A fitted model's guesses for real and hypothetical materials (not first-principles results).

- intermetallic Mg3Au4 (space group I4/mmm): ML-r2SCAN meta-GGA lowest plasmon energy 9.1 eV
- Y2ScSrAs4 (space group P2/m): ML-r2SCAN meta-GGA lowest plasmon energy 15.4 eV
- intermetallic Sc2Nb3W3 (space group Amm2): ML-r2SCAN meta-GGA lowest plasmon energy 13.6 eV
- intermetallic Hf2Rh2Al (space group Immm): ML-r2SCAN meta-GGA lowest plasmon energy 16.0 eV